Machine-learning estimates for known or invented materials (not simulated directly).

formula & functional & remark & separation work [J/m2] \\
\hline
2L-TaFe$_2$Te$_3$ & ML-r2SCAN+rVV10 & this method failed a lab check & 0.340 \\
2L-TaCaTe$_3$ & ML-r2SCAN+rVV10 & this method failed a lab check & 0.322 \\
2L-AcOCl & ML-r2SCAN+rVV10 & this method failed a lab check & 0.395 \\
bilayer Bi3S4 & ML-r2SCAN+rVV10 & this method failed a lab check & 0.317 \\
2L-Mg$_3$S$_2$O$_5$(OH)$_4$ & ML-r2SCAN+rVV10 & this method failed a lab check & 0.426 \\
bilayer V2CS2 & ML-r2SCAN+rVV10 & this method failed a lab check & 0.401 \\
2L-ScSe$_3$ & ML-r2SCAN+rVV10 & this method failed a lab check & 0.380 \\
2L-Co$_2$AsS$_2$ & ML-r2SCAN+rVV10 & this method failed a lab check & 0.567 \\
bilayer SnTaS3 & ML-r2SCAN+rVV10 & this method failed a lab check & 0.353 \\
2L-RuOCl$_2$ & ML-r2SCAN+rVV10 & this method failed a lab check & 0.270 \\
2L-HgAsSe$_3$ & ML-r2SCAN+rVV10 & this method failed a lab check & 0.293 \\
bilayer RbCTeO3F3 & ML-r2SCAN+rVV10 & this method failed a lab check & 0.239 \\
2L-Pb$_5$S$_2$I$_6$ & ML-r2SCAN+rVV10 & this method failed a lab check & 0.220 \\
2L-PbF$_4$ & ML-r2SCAN+rVV10 & this method failed a lab check & 0.437 \\
2L-HfTe$_2$ & ML-r2SCAN+rVV10 & this method failed a lab check & 0.310 \\
2L-MoNiSO$_6$ & ML-r2SCAN+rVV10 & this method failed a lab check & 0.421 \\